Machine-learning estimates, not calculations

| Crystal | Symmetry | System | Theory | Result |
|---|---|---|---|---|
| La2O3 | P-3m1 | +2 state of diffusing Ta interstitials, hexagonal | surrogate r2SCAN | diffusion barrier 1.72 eV |
| ZrO2 | P21/c | N migration by the interstitial mechanism, monoclinic, charge -1 | ML-estimated r2SCAN | kinetic barrier to long-range diffusion 2.01 eV |
| Sc2O3 | Ia-3 | migration of interstitial F, bixbyite, charge -1 | ML-estimated r2SCAN | diffusion barrier 1.44 eV |
| α-Al2O3 | - | vacancy-mediated P_O (V_O partner) in charge state -1 | estimated r2SCAN | migration barrier 4.84 eV |